Surrogate-model predictions for known or invented materials (not calculations).

orthorhombic MnPb3Sb4O16 in Pbam, no. 55 / ML-HSE06 / predicted minimum vertical gap between the valence and conduction bands 1.9 eV
C18H14N4 in P-1 / ML-r2SCAN+rVV10 shifted to the HSE06 gap / static index of refraction (electronic only) 1.9
monoclinic YPN2 in P2, no. 3 / ML-HSE06 / electronic dipole polarizability 8 Å³ per formula unit
tetragonal InTl4MgLa2 in P4/mmm, no. 123 / ML-r2SCAN / absorptive part of the interband relative permittivity at 0.5 eV 85
tetragonal Cu3CrTi8 in P4/mmm, no. 123 / ML-r2SCAN / lowest plasmon energy 15 eV
hexagonal Al3Nb2Hf2 in P6/mmm, no. 191 / ML-r2SCAN / 44 component of the elastic stiffness tensor in Voigt notation 95 GPa
tetragonal Co8Fe28La3Sr9 in P4mm, no. 99 / ML-r2SCAN / density of states at the Fermi level with spin-orbit coupling 0.64 per eV per atom
cubic IrSbSe(1 0 0) slab in P2_13, no. 198 / ML-r2SCAN / occupied surface-state energy relative to the VBM 0.50 eV
orthorhombic ZnAgRbSe2 in Cmme, no. 67 / ML-r2SCAN+rVV10 shifted to the HSE06 gap / refractive index at a wavelength of 589 nm 2.5
orthorhombic MnTiHf in Imma, no. 74 / ML-r2SCAN / lowest plasma frequency ωp 2.3 eV
rhombohedral Mo2CrTa in R-3m, no. 166 / ML-r2SCAN / elastic modulus (E) 270 GPa
tetragonal NpIn2S2Br2 in I4/mmm, no. 139 / ML-r2SCAN+rVV10 shifted to the HSE06 gap / no(589 nm) 2.8